Predictions of a model fitted to DFT (not calculations):

With ML-r2SCAN, we obtain for Mn5Ga [C2/m] a ħω_p (max) of 3.94 eV.
With ML-r2SCAN, we obtain for Mg3Sc3Cu2Ag [P4_2/mnm] a ħω_p (max) of 3.68 eV.
With ML-r2SCAN, we obtain for Pd5AgSb [P4/mmm] a ħω_p (max) of 5.79 eV.
With ML-r2SCAN, we obtain for Ta3Ru5Rh6 [I-4m2] a ħω_p (max) of 4.69 eV.
Calculations on LaGa3O3 [P-3] with ML-r2SCAN yield a ħω_p (max) of 3.08 eV.
With ML-r2SCAN, we obtain for Y16Mn5Cu2Pd5 [Cmmm] a ħω_p (max) of 2.21 eV.
With ML-r²SCAN+rVV10, we obtain for Ca4CoS [P2/m] a ħω_p (max) of 2.21 eV.
With ML-r2SCAN, we obtain for LaCo9Si2 [I4_1/amd] a ħω_p (max) of 2.64 eV.
With ML-r2SCAN, we obtain for LuAuSb [P6_3mc] a ħω_p (max) of 2.32 eV.
With ML-r2SCAN, we obtain for Y3Al4 [Immm] a ħω_p (max) of 4.48 eV.
Calculations on MnRh5Ir2 [I4/mmm] with ML-r2SCAN yield a ħω_p (max) of 5.90 eV.
With ML-r2SCAN, we obtain for Li3Cu2Ge4PtAu6 [P3m1] a ħω_p (max) of 5.75 eV.
With ML-r2SCAN, we obtain for Hf6Cr3Pd7Se14 [P-62m] a ħω_p (max) of 1.90 eV.
With ML-r2SCAN, we obtain for CaY5Mg4 [P4/mmm] a ħω_p (max) of 2.47 eV.
With ML-r2SCAN, we obtain for Pd4Cu3Au2 [C2/m] a ħω_p (max) of 5.68 eV.
With ML-r2SCAN, we obtain for InTaIrRu [P4mm] a ħω_p (max) of 4.51 eV.